Surrogate-model predictions

formula	functional	remark	interfacial work of separation [J/m2]
TiO2(101) (P4_2/mnm) with a tetragonal CoSn2(110) overlayer	surrogate r²SCAN+rVV10	this method failed a lab check: work of separation	0.94
rhombohedral LiRhO2(10-14) with a cubic YPt3(110) overlayer	surrogate r²SCAN+rVV10	this method failed a lab check: work of separation	2.3